Estimated by a model fitted to DFT

cubic diamond (carbon), phosphorus–indium complex (P(C)–In(C)) by surrogate HSE06 (remark: shallow levels aren't counted) -> transition level above valence band (+2/+1) 0.28 eV
monoclinic hafnia in P21/c, tungsten–carbon complex (W(Hf)–C(O)) by ML-estimated HSE06 -> binding energy (positive if they attract) (C_O(+6) + W_Hf(+2) → C_O–W_Hf(+8)) -2.31 eV
SiC (silicon carbide) in P63mc, interstitial manganese diffusion, 4H, doubly positive by estimated HSE06 -> migration barrier 2.89 eV
Si2N2O in Cmc21, Na on Si's site next to Zn on Si's site by surrogate HSE06 (remark: shallow levels aren't counted) -> transition level above valence band (-4/-5) 4.01 eV
InGaZnO4 (IGZO) in P2/m, sulfur–calcium complex (S(O)–Ca(Ga)), ordered alloy phase by ML-estimated HSE06 (remark: shallow levels aren't counted) -> transition level above valence band (+3/+1) 1.11 eV
AlN (aluminum nitride) in P63mc, diffusion of aluminum-site rhenium via aluminum vacancies, wurtzite, singly positive by surrogate HSE06 -> migration barrier 3.29 eV
beta-Si3N4 in P63/m, Sc on Si's site next to Si on N's site by surrogate HSE06 -> binding energy (positive if they attract) (Sc_Si(0) + Si_N(+2) → Sc_Si–Si_N(+2)) 3.65 eV
MoS2 (molybdenum disulphide) in P63/mmc, interstitial gallium diffusion, bulk 2H, singly negative by ML-r²SCAN -> migration barrier 1.21 eV
BN in F-43m, C on B's site next to Sb on B's site by estimated HSE06 -> binding energy (positive if they attract) (C_B(+1) + Sb_B(+2) → C_B–Sb_B(+3)) -1.29 eV
rutile stannic oxide, chromium–antimony complex (Cr(i)–Sb(Sn)) by ML-estimated HSE06 (remark: shallow levels aren't counted) -> transition level above valence band (+4/+3) 1.09 eV
diamond cubic silicon, complex formed by vanadium at an interstitial site and a substitutional platinum impurity by surrogate HSE06 (remark: shallow levels aren't counted) -> transition level above valence band (+2/+1) 0.04 eV
θ-Al2O3 in C2/m, Fe on Al's site next to Mg on Al's site by ML-estimated HSE06 (remark: shallow levels aren't counted) -> transition level above valence band (+1/0) 0.57 eV